These calculated values have been blurred a little, so none is exact

compound & space group & case & method & remark & result \\
\hline
4H-SiC & P63mc & O on C's site next to a vacancy of C & approximate HSE06 hybrid DFT & - & binding energy (positive if they attract) (O_C(+2) + v_C(+2) → O_C–v_C(+4)) -2.02 eV \\
tetragonal SrTiO3 & I4/mcm & Nb on Ti's site next to a vacancy of Sr & approximate HSE06 hybrid DFT & sensitive to the host's soft mode; the perfect host can distort, which the reference lacks; the host may rearrange around v_Sr(0) & binding energy (positive if they attract) (between neutral defects) 2.72 eV \\
ordered Hf$_{0.5}$Zr$_{0.5}$O$_{2}$ & Pc & fluorine–tungsten defect pair (F$_{\mathrm{O}}$–W$_{\mathrm{Hf}}$), ordered arrangement of the alloy atoms & approximate HSE06 hybrid DFT & some electrons of F_O–W_Hf(-2) may be the host's own & transition level above valence band (-1/-2) 5.23 eV \\
MoS2 & P63/mmc & Cl migration by the vacancy mechanism, bulk 2H, on S's site, paired with a vacancy of S, charge +1 & approximate r2SCAN meta-GGA & In r2SCAN, at the highest saddle, a mostly empty level lies below the host's valence edge, so the defect may not quite hold this charge there & migration barrier (within the (0 0 1) plane) 2.85 eV \\
zinc-blende ZnSe & F-43m & Al on Zn's site next to a vacancy of Zn & approximate HSE06 hybrid DFT & - & transition level above valence band (0/-1) 0.56 eV \\
wurtzite AlN & P6$_{3}$mc & lithium–lithium defect pair (Li$_{\mathrm{Al}}$–Li$_{\mathrm{Al}}$) & approximate HSE06 hybrid DFT & the host may rearrange around Li_Al–Li_Al(0); Li_Al–Li_Al can rearrange into a lower defect & transition level above valence band (0/-1) 1.73 eV \\
beta-Si$_{3}$N$_{4}$ & - & carbon–vacancy defect pair (C$_{\mathrm{Si}}$–V$_{\mathrm{N}}$) & approximate HSE06 hybrid DFT & C_Si–v_N can rearrange into a lower defect & binding energy (positive if they attract) (between neutral defects) 2.37 eV \\
monoclinic ZrO$_{2}$ & P2$_{1}$/c & aluminum–fluorine defect pair (Al$_{\mathrm{Zr}}$–F$_{\mathrm{O}}$) & approximate HSE06 hybrid DFT & - & binding energy (positive if they attract) (Al_Zr(-1) + F_O(+1) → Al_Zr–F_O(0)) 1.07 eV \\
Al2O3 & C2/m & Ag migration by the interstitial mechanism, θ-phase, charge +1 & approximate r2SCAN meta-GGA & The lowest form's or the saddle's largest moves, in the smaller cell and then in HSE06, add up to over 0.8 Å, so HSE06's value is less sure & migration barrier (along [0 1 0]) 0.04 eV \\
zinc-blende GaAs & F-43m & B on Ga's site next to In on Ga's site & approximate HSE06 hybrid DFT & - & binding energy (positive if they attract) (B_Ga(0) + In_Ga(0) → B_Ga–In_Ga(0)) -0.35 eV \\
HfO2 & Pca21 & La on Hf's site next to Si on Hf's site & approximate HSE06 hybrid DFT & the host may rearrange around La_Hf–Si_Hf(+2); the host may rearrange around La_Hf(+1) & binding energy (positive if they attract) (La_Hf(+1) + Si_Hf(+1) → La_Hf–Si_Hf(+2)) 0.17 eV \\
Si & Fd-3m & Ta migration by the interstitial mechanism, diamond-cubic, charge +1, unpaired electrons: 2 & approximate HSE06 hybrid DFT & - & migration barrier (in all three dimensions) 2.04 eV \\
cubic diamond (C) & - & tin–tin defect pair (Sn$_{\mathrm{C}}$–Sn$_{\mathrm{C}}$) & approximate HSE06 hybrid DFT & Sn_C–Sn_C(+1) may not be converged; Sn_C–Sn_C(0) may not be converged & transition level below conduction band (+1/0) 3.1 eV \\
alpha-quartz SiO2 & P3221 & C on Si's site next to C on Si's site & approximate HSE06 hybrid DFT & C_Si–C_Si(0) may not be converged & transition level above valence band (+1/0) 2.42 eV \\
rhombohedral LaAlO$_{3}$ & R$\bar{3}$c & fluorine–nitrogen defect pair (F$_{\mathrm{O}}$–N$_{\mathrm{O}}$) & approximate HSE06 hybrid DFT & the host may rearrange around F_O–N_O(+3) & transition level above valence band (+4/+3) 1.3 eV \\
bixbyite In$_{2}$O$_{3}$ & - & gallium–vacancy defect pair (Ga$_{\mathrm{In}}$–V$_{\mathrm{In}}$) & approximate HSE06 hybrid DFT & Ga_In–v_In(+2) can rearrange into a lower defect; the host may rearrange around Ga_In–v_In(+2); the host may rearrange around Ga_In–v_In(+1) & transition level above valence band (+2/+1) 0.34 eV \\
β-Ga$_{2}$O$_{3}$ & - & Cl$_{\mathrm{i}}$ migration, 1- charge state & approximate r2SCAN meta-GGA & - & migration barrier (along [0 1 0]) 0.13 eV \\
zircon-type ZrSiO$_{4}$ & - & Li$_{\mathrm{i}}$ migration, 1+ charge state & approximate r2SCAN meta-GGA & - & migration barrier (along [0 0 1]) 0.05 eV \\
wurtzite GaN & P6$_{3}$mc & scandium–vacancy defect pair (Sc$_{\mathrm{Ga}}$–V$_{\mathrm{N}}$) & approximate HSE06 hybrid DFT & - & binding energy (positive if they attract) (Sc_Ga(0) + v_N(+3) → Sc_Ga–v_N(+3)) 0.37 eV \\
rhombohedral LiTaO$_{3}$ & - & Na$_{\mathrm{i}}$ migration, 1+ charge state & approximate r2SCAN meta-GGA & - & migration barrier (in all three dimensions) 2.58 eV \\
diamond-cubic Ge & - & sulfur–hydrogen defect pair (S$_{\mathrm{Ge}}$–H$_{\mathrm{i}}$) & approximate HSE06 hybrid DFT & - & binding energy (positive if they attract) (between neutral defects) 1.31 eV \\
Y3Al5O12 & Ia-3d & S migration by the vacancy mechanism, garnet, on O's site, paired with a vacancy of O, charge 0 & approximate r2SCAN meta-GGA & At the highest saddle the closed shell isn't the lowest electronic state & migration barrier (along [1 -1 -1]) 3.61 eV \\
hexagonal La$_{2}$O$_{3}$ & - & Mn$_{\mathrm{i}}$ migration, 2+ charge state, unpaired electrons: 5 & approximate r2SCAN meta-GGA & The lowest form's or the saddle's largest moves, in the smaller cell and then in HSE06, add up to over 0.8 Å, so HSE06's value is less sure & migration barrier (within the (0 0 1) plane) 0.27 eV \\
SnO2 & P42/mnm & Ag migration by the interstitial mechanism, rutile, charge +2, unpaired electrons: 1 & approximate r2SCAN meta-GGA & - & migration barrier (along [0 0 1]) 0.68 eV \\